Estimated by a model fitted to DFT

Hf substituting B and migrating via a B vacancy in charge state 0 in zinc-blende BAs was studied in estimated r2SCAN, where its rate-limiting migration barrier equals 3.87 eV.

N atom at an interstitial site with charge -1 in Y2O3 (bixbyite) was studied in ML-r2SCAN, where its rate-limiting migration barrier equals 1.55 eV.

As on interstitial sites in charge state 0 in C (diamond-cubic) was studied in ML-estimated HSE06, where its migration barrier equals 4.43 eV.

Within ML-r2SCAN, interstitial C diffusion in Ga2O3 (C2/m) (β-phase, charge -2) is found to have an activation energy for migration of 1.48 eV.

Interstitial tantalum diffusion in HfZrO4 (Pc) (ordered ferroelectric, charge +2) was studied in estimated HSE06, where its migration barrier equals 2.25 eV.

Interstitially diffusing Fe carrying total charge +1 in BeO (P63mc) (wurtzite) was studied in ML-estimated r2SCAN, where its energy barrier for diffusion (excluding formation) equals 0.98 eV.

Within estimated HSE06, the C interstitial, q = -2 in quartz-type GeO2 is found to have a hopping barrier for long-range diffusion of 1.99 eV.

Within estimated r2SCAN, Ru interstitial, q = +3 in Ge (Fd-3m) (diamond-cubic) is found to have a migration barrier of 0.96 eV.

Vacancy-mediated potassium diffusion in TaN (P-6m2) (WC-type, on Ta's site, paired with a vacancy of Ta) was studied in ML-predicted r2SCAN, where its migration enthalpy equals 3.78 eV.

Within surrogate r2SCAN, the +2 state of Si_As + V_As complex in GaAs (F-43m) (zinc-blende) is found to have a migration barrier of 2.21 eV.

Within surrogate HSE06, gallium migration by the vacancy mechanism in CaF2 (Fm-3m) (fluorite-type, on F's site, paired with a vacancy of F, charge -1) is found to have a migration barrier of 2.44 eV.

Interstitially diffusing Bi in charge state +3 in orthorhombic Si2N2O was studied in estimated HSE06, where its diffusion barrier equals 1.27 eV.